Source of all values: a machine-learned model estimating the named method's output, not calculations or measurements. Some random noise has been added.

The entry for Al occupying one Si site adjacent to a single Ba atom replacing Si in SiGe, ordered as zinc blende (the real alloy is random) (remark: all defects neutral) records the ML-HSE06 pair binding energy as about 0.3 eV.
In ML-r2SCAN, the segregation energy (final minus initial energy as the dopant leaves the semiconductor interior for the best interface site) associated with the C_Ge substitutional defect located at the Ge(110)/WSi2 (MoSi2 type) boundary (remark: an idealized interface) is -1.08 eV.
For 4H-SiC containing Cl on the C sublattice and a single Hf interstitial as nearest neighbours, the association energy (energy released on pairing, with all species neutral) expected from ML-HSE06 is 0.8 eV.
The ML-HSE06 pair dissociation energy (energy needed to split the neutral pair into isolated neutral defects) for W on the Ga sublattice as a nearest neighbour of the Bi_N substitutional defect in GaN (P63mc) is 0.81 eV.
We report the ML-r2SCAN interfacial dopant segregation energy for interstitial Ru at the buried interface of Cu (fcc)-covered Ge(001) (remark: an idealized interface) as about -2.5 eV.
Note on Nb(110) deposited over N at an areal density of 3.4 nm^-2 on HfO2(-111) (baddeleyite structure) (remark: not checked against measurements): separation energy per unit area (after relaxation, impurity kept on the side that minimizes the energy) with ML-r2SCAN is about 1.7 J/m².
Within ML-r2SCAN, the best-site segregation energy for one Al atom in place of a host Ge atom at an interface site in the Ni3Ge (Cu3Au type)/Ge(111) stack (remark: an idealized interface) comes to -0.9 eV.
Note on the Bi-on-N substitution as a nearest neighbour of one Ta atom in place of a host B atom in BN (F-43m): pair dissociation energy (energy needed to split the neutral pair into isolated neutral defects) with ML-HSE06 is -1.3 eV.
The value we adopt for the ML-HSE06 neutral binding energy (referenced to the two isolated neutral defects, positive if pairing is favoured) of interstitial Ni adjacent to In at a site normally held by B in bulk hexagonal BN is about 1.84 eV.
